# Predictions of a model fitted to DFT (not simulated directly)

GdCu₃Ni₂ (Cmmm)
functional: ML-r²SCAN
shear modulus: 61 GPa

CsRbGa₄Cu₂Rh₈ (P4/mmm)
functional: ML-r²SCAN
shear modulus: 30.6 GPa